# Output of a DFT surrogate for materials that may not exist (not calculations)

ML-HSE06 predicts that Sr2Al4PoS7 [C2] has an estimated band gap of 3.43 eV.
ML-HSE06 predicts that Ba4Y2Cu6NiO15 [Amm2] has an estimated band gap of 0.00 eV.
ML-HSE06 gives Cs2KIn3F12 [C2/c] an estimated band gap of 6.59 eV.
ML-HSE06 gives CeMgN2 [Pnma] an estimated band gap of 1.91 eV.
ML-HSE06 gives ordered Ga1.125Al0.875O3 [R3] an estimated band gap of 5.84 eV.
ML-HSE06 predicts that NaPuO3 [Pnma] has an estimated band gap of 2.04 eV.
ML-HSE06 gives Sr2CaZr3O9 [P4/mmm] an estimated band gap of 4.83 eV.
an ML model of an optimally tuned hybrid with spin-orbit coupling gives Cs2H3W2Se4N3 [Pmm2] an estimated band gap of 2.64 eV.
ML-HSE06 predicts that La2PdP2 [P63/mmc] has an estimated band gap of 0.00 eV.
ML-HSE06 predicts that SrN2I2 [C2/m] has an estimated band gap of 5.37 eV.
ML-HSEsol predicts that CsPaS3 [I4/mcm] has an estimated band gap of 2.16 eV.
ML-G0W0 with spin-orbit coupling predicts that C17H14Cl2O3 [P-1] has an estimated band gap of 4.93 eV.
ML-HSE06 gives K4(O2)Br2 [I4/mmm] an estimated band gap of 3.01 eV.
ML-HSE06 predicts that RbHfO(AsO4) [Pna21] has an estimated band gap of 5.66 eV.
ML-HSE06 gives LaB9P3H12 [P31c] an estimated band gap of 0.80 eV.
ML-HSE06 gives Y6CuSi2S14 [P1] an estimated band gap of 1.18 eV.
ML-HSE06 gives Tb2MgO2Se2 [P42/nmc] (remark: 4f levels left out) an estimated band gap of 3.52 eV.
ML-HSE06 gives Rb2Cu2ThTe4 [C2/m] an estimated band gap of 1.05 eV.
ML-HSE06 predicts that EuGeTeO6 [P312] has an estimated band gap of 0.52 eV.
ML-DD-r²SCANH with spin-orbit coupling gives lithium zinc orthogermanate [Pc] an estimated band gap of 6.97 eV.
ML-HSE06 predicts that RbNaRu2S4O16 [P-1] has an estimated band gap of 2.87 eV.
ML-HSE06 gives Hf3O3N2 [Cmc21] an estimated band gap of 4.69 eV.
ML-HSE06 gives Zn2O3Pt3 [Cmm2] an estimated band gap of 0.00 eV.
ML-HSE06 predicts that Mn22F28N2O6 [P-1] has an estimated band gap of 2.68 eV.